Rough figures, taken from calculations and perturbed at random

compound & symmetry & system & method & remark & result \\
\hline
Si & Fd-3m & O migration by the vacancy mechanism, diamond-cubic, on Si's site, paired with a vacancy of Si, charge -1, unpaired electrons: 1 & approximate r²SCAN & The program warned of excitonic_instability at the lowest form or on the highest hop, so an electronic state may not be the lowest; In HSE06 the form with 3 unpaired electrons is 0.09 eV lower, and its own barrier is 2.28 eV & E_m (3D) 1.76 eV \\
hexagonal boron nitride & P63/mmc & Be_i diffusion, hexagonal, 2+ charge state & approximate HSE & - & ΔE_m for migration in the (0 0 1) plane 0.28 eV \\
tetragonal zirconium orthosilicate & I41/amd & Ta_i diffusion, zircon-type, 5+ charge state & approximate r²SCAN & - & [0 0 1] migration barrier 1.72 eV \\
cubic titanium monocarbide & Fm-3m & F_i diffusion, rock-salt & approximate r²SCAN & - & E_m (3D) 4.68 eV \\